These notes report only estimates from a machine-learned model of what the named methods would give, not calculations or measurements. Some random noise has been added.

If you need the interstitial detachment energy (cost of moving the added interstitial far from the cluster, all species neutral) for a dopant-vacancy complex of composition N3V in Si after capturing the Cu interstitial, surrogate HSE06 gives 2.1 eV.
Property: relaxed separation work (lower of the values for leaving the impurity on the film or on the substrate); system: a layer of Pb(111) on a substrate of scheelite-type CaMoO4(112) with an amount of Cl equivalent to 1.36 ML sandwiched between them (remark: this method failed a lab check: a work of adhesion's change between two substrates); surrogate r2SCAN+rVV10 value: about 0.4 J/m².
System: a film of Sn(100) on 4H-type SiC(11-20) with 2/3 ML of P at the interface (remark: this method failed its lab check); functional: surrogate r2SCAN+rVV10; relaxed separation energy per unit area: about 0.8 J/m2.
Density functional theory with surrogate HSE06 puts the trapping energy (energy released when the neutral cluster binds one more neutral interstitial) for Si (Fd-3m) containing interstitial N attached to a vacancy whose nearest neighbours include one Se at 4.4 eV.
For C at an interstitial site at the CaBi2/Si(001) interface (remark: an idealized interface), surrogate r2SCAN gives the bulk-to-interface transfer energy (dopant energy at the best interface site minus that in the semiconductor) as about -2.6 eV.
The surrogate r2SCAN+rVV10 value of the relaxed separation work for In(101) on LiNbO3(11-20) (lithium niobate structure) with H at 4.9 atoms per nm² between them (remark: this method failed a lab check: a work of adhesion's change between two substrates) is 0.6 J/m2.
The value we adopt for the surrogate r2SCAN+rVV10 relaxed work of separation (cost per unit area of detaching the film, with the impurity on the more favourable face) of Al(111) in contact with ε-TaN-type TaN(11-20) across an interface containing O at 0.72 monolayer coverage (remark: this method has passed no lab check, and failed one on pairs that react) is about 2.0 J/m2.
System: the GdSi/SiGe(110) interface with an extra Mn atom between lattice sites (remark: an idealized interface); functional: surrogate r2SCAN; segregation energy (negative when the best interface site is more stable than a site inside the semiconductor): -4.0 eV.
When the interface between Sn(100) and ruthenium diboride-type OsB2(210) containing O at 2.5 atoms per nm² (remark: not checked against measurements) is treated with surrogate r2SCAN, the work of separation is 1.3 J/m².
Our surrogate HSE06 estimate of the defect-pair binding energy for an interstitial Pd atom taken up by a single vacancy in Ge (Fd-3m) (remark: all defects neutral) is 2.83 eV.
The surrogate r2SCAN segregation energy (dopant energy at the best interface site minus that inside the semiconductor) for an extra Sc atom between lattice sites at an interface site in the amorphous Tm0.7Al0.3O0.91N0.39/SiGe3(001) stack (remark: an idealized interface; a learned potential made the glass) is about -5.08 eV.
For the O vacancy in the first coordination shell of Ni substituting for Cu in Cu2O, we find the surrogate HSE06 binding energy (drop in energy from two distant neutral defects to one neutral pair) to be 0.4 eV.
